Compound, Symmetry, Functional, Result
MgAl3, I4/mmm, ML-r2SCAN meta-GGA, electrical resistivity times electron MFP 7 ×10⁻¹⁶ Ω m²
La2Pd3Zn2, C2/m, ML-r2SCAN meta-GGA, K/G 3.7
Ba3BeV12O32, Cm, ML-HSE06 hybrid DFT, cell volume per atom 14 Å³ per atom
BaMg2ZnF8, Cmmm, ML-r2SCAN meta-GGA, effective mass of holes in the c direction 7 m_0